ML-r²SCAN+rVV10 with HSE06 band edges predicts that interstitial H in Cd2SeS (space group P-4m2) (in the growth that favours it most) (remark: further charges may be stable) has a formation energy ΔEf with the Fermi level at the center of the bandgap of 1.20 eV.

ML-r²SCAN+rVV10 with HSE06 band edges gives Ccce AuSn4(010) on I4/mmm Bi2O2Se(112) (remark: this method failed a lab check) a barrier height ΦBn of -0.51 eV.

ML-r²SCAN predicts that the (001) surface of SrTi4O9 (space group Pmmn) has an E_vac − E_VBM of 7.11 eV.

ML-r²SCAN+rVV10 with HSE06 band edges predicts that monolayer ZrNCl on Ir(110) (remark: this method failed a lab check) has a barrier height ΦBn of 0.12 eV.

ML-r²SCAN+rVV10 gives Ge₃LaNb (space group P6₃/mmc, no. 194) a compression modulus of 111 GPa.

ML-HSE06 with spin–orbit coupling gives the GaAs₀.₅Sb₀.₅/AlAs₀.₈₁₂₅P₀.₁₈₇₅ heterojunction on a (001) Ge substrate (remark: this method failed a lab check) a conduction band offset Ec(AlAs₀.₈₁₂₅P₀.₁₈₇₅) − Ec(GaAs₀.₅Sb₀.₅) of -0.25 eV.

ML-r²SCAN gives SiAlYON glass (28.6 at.% Si, 9.4 at.% Al, 1.2 at.% Y, 36.5 at.% O and 24.3 at.% N) (remark: a learned potential made the glass) an energy of formation (E_form) of -2.15 eV/atom.

ML-r²SCAN gives a-SiO₂/a-HfO₂ (oxide layer: 75% Nd + 25% W) (remark: a learned potential made the glass; this method failed a lab check; the HfO2 is largely crystalline) a change in threshold voltage of -0.427 V.

ML-r²SCAN+rVV10 gives Rh (110) [Fm3̄m] grown on CrSi₂ (101̄0) [P6₂22] (remark: this method failed a lab check) a work of separation per unit area of 5.41 J/m^2.

ML-r²SCAN+rVV10 predicts that BrCuI₃In (space group P1, no. 1) has a mh of 2.10 mₑ.

ML-r²SCANh predicts that HgMo₇Nb₁₆O₃₂ (space group Cm, no. 8) has a predicted electronic band gap of 0.68 eV.

ML-r²SCAN+rVV10 with HSE06 band edges predicts that Rh(001) on SiC(110) (zinc blende structure) has a barrier height ΦBn of 0.93 eV.

ML-GGA-PBEsol predicts that ordered TiSn₀.₅Ge₀.₅As (space group P4/nmm, no. 129) has a modulus of rigidity (G) of 66 GPa.

ML-r²SCANh predicts that Al₂MoO₁₅V₈ (space group I4₁/acd, no. 142) has an E_f of -2.72 eV/atom.

ML-r²SCAN gives a (213̄0) slab of Au₃La (space group P6₃/mmc, no. 194) a vacuum work function of 4.18 eV.

ML-HSE06 with spin–orbit coupling gives the Si₀.₈₇₅Ge₀.₁₂₅/Si heterojunction on a (001) Si₀.₅Ge₀.₅ substrate (remark: this method failed a lab check) a conduction band offset Ec(Si) − Ec(Si₀.₈₇₅Ge₀.₁₂₅) of -0.10 eV.

ML-r²SCAN+rVV10 with HSE06 band edges predicts that Ni (111)/LiGaO₂ (010) (β-NaFeO2 type) has a barrier height ΦBn of 1.68 eV.

ML-r²SCAN predicts that the GdSi/O-terminated diamond (111) metal-semiconductor junction has an interfacial energy γ of -5.65 J/m^2.

ML-r²SCAN+rVV10 with HSE06 band edges gives monolayer α-In₂Se₃ (tetrahedral In down) in contact with Ni (100) (remark: this method failed a lab check) a barrier height ΦBn of 0.23 eV.

ML-HSE06 with spin–orbit coupling predicts that In0.75Al0.25P/InAs0.0625P0.9375 on GaAs(001) (remark: this method failed a lab check) has a conduction band offset Ec(InAs₀.₀₆₂₅P₀.₉₃₇₅) − Ec(In₀.₇₅Al₀.₂₅P) of -0.39 eV.

ML-r²SCAN, quasi-harmonic to first order predicts that Ca₂O₄Si (space group Pnma, no. 62) has a direction-averaged linear expansion coefficient αL(300 K) computed with the r2SCAN functional of 7.9 ppm/°C.

ML-r²SCAN gives a (001) slab of Li₂O₂₉V₁₂ (space group C2/m, no. 12) a ΔE_ads(OH) at the r²SCAN level of 1.18 eV.

ML-r²SCAN+U gives MgMo₂O₄ (space group Cm, no. 8) (remark: without LO-TO splitting) a top zone-centre optical mode of 635 cm^-1.

ML-r²SCAN predicts that TaN on AlGaN2(10-10) has an interfacial energy γ of -0.97 J/m^2.